Estimates for ideal, clean interfaces

| compound | functional | remark | W_sep [J/m^2] |
|---|---|---|---|
| CrB (111) on a RhTe (10-11) substrate | ML-predicted r2SCAN+rVV10 | - | 2.63 |
| Ce(111) on NbC(110) (rock salt structure) | ML-predicted r2SCAN+rVV10 | this method has passed no lab check, and failed one on pairs that react | 4.13 |
| AlTi₄N₃ (0001) on a PbTi₃O₇ (001) substrate | ML-predicted r2SCAN+rVV10 | this method failed a lab check: work of separation | 3.43 |
| Im-3m Mo(110) on Pbcm CaNb2O4(010) | ML-predicted r2SCAN+rVV10 | this method failed a lab check: work of separation | 1.37 |
| P63/mmc PtSb(10-10) on Ia-3 La2O3(110) | ML-predicted r2SCAN+rVV10 | this method failed a lab check: work of separation | 1.08 |
| P63/mmc Zr(10-11) on I4/mcm Ta5Si3(101) | ML-predicted r2SCAN+rVV10 | - | 4.31 |
| Pm-3m CuAu3(100) on P63/mmc BaAgP(10-10) | ML-predicted r2SCAN+rVV10 | this method failed a lab check: work of separation | 2 |
| CuPd(110) on Ta3N5(110) (pseudobrookite structure) | ML-predicted r2SCAN+rVV10 | this method failed its lab check | 1.82 |
| Fm-3m PtSn2(111) on R-3m NaHoS2(0001) | ML-predicted r2SCAN+rVV10 | this method failed a lab check: work of separation | 0.45 |
| ScS (100) on a Cu₃VS₄ (110) substrate | ML-predicted r2SCAN+rVV10 | this method failed a lab check: work of separation | 0.81 |
| Pt₂B (0001) on a HfGe₂ (010) substrate | ML-predicted r2SCAN+rVV10 | - | 3.66 |
| Li (110) on a MnIr (112) substrate | ML-predicted r2SCAN+rVV10 | - | 2.71 |
| Cu (111) on a Ga₃PO₇ (11-20) substrate | ML-predicted r2SCAN+rVV10 | this method failed a lab check: work of separation | 1.89 |
| FeB (110) on a CuAlTe₂ (110) substrate | ML-predicted r2SCAN+rVV10 | this method failed a lab check: work of separation | 1.38 |
| CuInS₂ (110) on a TlInSe₂ (110) substrate | ML-predicted r2SCAN+rVV10 | - | 0.92 |
| Pnma Bi2S3(100) on P-43m Cu3TaSe4(110) | ML-predicted r2SCAN+rVV10 | - | 0.5 |